Rough figures, taken from calculations and perturbed at random.

Within approximate r2SCAN, the activation energy of diffusion for Nb migration by the vacancy mechanism in Al (Fm-3m, fcc, on Al's site, paired with a vacancy of Al) comes to 2.30 eV.
We consider Si migration by the vacancy mechanism in Pt (Fm-3m, fcc, on Pt's site, paired with a vacancy of Pt) (remark: The final single points moved r2SCAN's barrier by -0.10 eV, so it depends on the k-points, or on which electronic state a run finds), for which the approximate r2SCAN activation energy of diffusion is about 1.1 eV.
Going by approximate r2SCAN, the activation energy of diffusion for Rh-vacancy-assisted migration of Rh-site Zn in Rh should be about 3.2 eV.
Modelling Co migration by the vacancy mechanism in Ir (Fm-3m, fcc, on Ir's site, paired with a vacancy of Ir) with approximate r2SCAN, one finds that the activation energy of diffusion is about 3.7 eV.
The short answer is that the approximate r2SCAN activation energy of diffusion for Au migration by the vacancy mechanism in Ni (Fm-3m, fcc, on Ni's site, paired with a vacancy of Ni) is about 2.15 eV.
The activation energy of diffusion that approximate r2SCAN assigns to Ti-vacancy-assisted migration of Ti-site vanadium in hcp Ti (#194) (remark: The search reached its limit of time before it had tried every likely hop, so a lower path is likelier than usual) is 3.00 eV.
In this work, the activation energy of diffusion for Co-vacancy-assisted migration of Co-site Mn in hcp Co (#194) at the approximate r2SCAN level is about 2.80 eV.
The approximate r2SCAN functional places the activation energy of diffusion for Co-vacancy-assisted migration of Co-site Zn in hcp Co (#194) at 2.68 eV.
The entry for In migration by the vacancy mechanism in Pt (Fm-3m, fcc, on Pt's site, paired with a vacancy of Pt) records the approximate r2SCAN activation energy of diffusion as about 1.4 eV.
Within approximate r2SCAN, the activation energy of diffusion for Ni-vacancy-assisted migration of Ni-site Ta in Ni comes to 2.86 eV.
The activation energy of diffusion for Ir-vacancy-assisted migration of Ir-site Zn in Ir, according to approximate r2SCAN, is about 3.94 eV.
In the case of Ag-vacancy-assisted migration of Ag-site Mg in Ag, the activation energy of diffusion from approximate r2SCAN is about 2.1 eV.
With approximate r2SCAN, the activation energy of diffusion for Nb-vacancy-assisted migration of Nb-site Pd in Nb is about 4.10 eV.
Modelling Ru-vacancy-assisted migration of Ru-site Ti in Ru with approximate r2SCAN, one finds that the activation energy of diffusion is about 5.56 eV.
The activation energy of diffusion for W-vacancy-assisted migration of W-site Co in W, according to approximate r2SCAN, is about 5.07 eV.
Within the approximate r2SCAN approximation, the activation energy of diffusion for Al-vacancy-assisted migration of Al-site In in Al takes the value about 1.72 eV.
Applied to Ti-vacancy-assisted migration of Ti-site Co in hcp Ti (#194) (remark: The search reached its limit of time before it had tried every likely hop, so a lower path is likelier than usual), approximate r2SCAN gives the activation energy of diffusion as 3.1 eV.
